Predictions of a model fitted to DFT.

Within ML-r2SCAN, a neutral Zn vacancy in La3Pt2Zn3 [Cmcm] (Zn-rich) is found to have a defect formation energy of 0.84 eV.

A (110)-oriented surface of C<sub>3</sub>PY<sub>5</sub> [P2/m, no. 10] was studied in ML-r2SCAN, where its electron work function equals 3.07 eV.

Ba<sub>2</sub>N<sub>3</sub>Ta [C2/c, no. 15] was studied in ML-r2SCAN+rVV10, where its formation energy per atom equals -1.39 eV per atom.

Within ML-r2SCAN+rVV10 with HSE06 band edges, F-43m ZnSe(110) on F-43m InAs(100) is found to have a valence band offset E<sub>v</sub>(ZnSe) − E<sub>v</sub>(InAs) of -0.93 eV.

GaO<sub>2</sub>Rb<sub>3</sub> [P4<sub>1</sub>2<sub>1</sub>2, no. 92] was studied in ML-r2SCAN, where its effective mass of a hole (m*<sub>h</sub>) equals 2.62 m₀.

Within ML-r2SCAN, AgNaO<sub>8</sub>Sc<sub>2</sub>Zn<sub>4</sub> [Pmc2<sub>1</sub>, no. 26] is found to have a low-frequency dielectric constant of 13.0.

melt-quenched amorphous silicon aluminum yttrium oxynitride (Al/(Si+Al+Y) = 0.37, Y/(Si+Al+Y) = 0.18, N/(N+O) = 0.15) was studied in ML-r2SCAN+rVV10 (remark: a learned potential made the glass), where its elastic modulus equals 117 GPa.

Within ML-r2SCAN, a (110)-oriented surface of BBa<sub>2</sub>FO<sub>3</sub> [Pnma, no. 62] (from the bulk band edges) is found to have an IP of 4.45 eV.

Within ML-r2SCAN, the (01-14) surface of Rh2Mn [P-3m1] is found to have a surface energy σ of 2.11 J m-2.

A (101)-oriented surface of O<sub>5</sub>Y<sub>2</sub>Zr [Pnma, no. 62] was studied in ML-r2SCAN, where its IP equals 6.03 eV.

A (110)-oriented surface of AlCoMnSi<sub>2</sub>Zr<sub>3</sub> [I4/mmm, no. 139] was studied in ML-r2SCAN, where its surface energy σ equals 1.97 J m-2.

Zr2Ti4Zn6Cr2Rh [P4/mmm] was studied in ML-r2SCAN, where its plasma frequency equals 2.41 eV.

melt-quenched amorphous Ta<sub>0.43</sub>Hf<sub>0.35</sub>Al<sub>0.22</sub>O<sub>2.1</sub> was studied in ML-r2SCAN+rVV10 (remark: a learned potential made the glass), where its volumetric mass density equals 7.59 g cm⁻³.

Within ML-r2SCAN, a (110)-oriented surface of CInTi<sub>3</sub> [Pm-3m, no. 221] is found to have a CO adsorption energy (r2SCAN) of -3.23 eV.

Within ML-r2SCAN, the (231) surface of MgPd4 [I4/m] is found to have a surface energy σ of 1.58 J m-2.

A (10-14)-oriented surface of HfNa<sub>3</sub>O<sub>6</sub>Ru [R-3c, no. 167] was studied in ML-r2SCAN, where its surface energy σ equals 1.02 J m-2.